Surrogate-model predictions

At the ML-HSE06 level, a Be dopant on an Al site adjacent to a Mn dopant on an Al site in α-Al2O3 [R-3c] (remark: shallow levels aren't counted) shows a (-2/-3) CTL above the VBM of 8.01 eV.
According to surrogate HSE06, a Pd dopant on a C site adjacent to interstitial Co in 3C-SiC [F-43m] (remark: shallow levels aren't counted) has a (+3/+2) CTL above the VBM of 0.23 eV.